Ca3PbSe4 in I4/mmm, carriers: both
functional: ML-HSE06 with spin-orbit coupling where it matters
electron effective mass: 0.233 m_e